Crystal & Symmetry & Functional & Remark & Highest phonon wavenumber at q = 0 (without LO–TO splitting) [cm-1] \\
\hline
Sr$_{2}$CdAs$_{2}$ & Cmc2$_{1}$ & ML-r2SCAN+rVV10 & without LO-TO splitting & 194 \\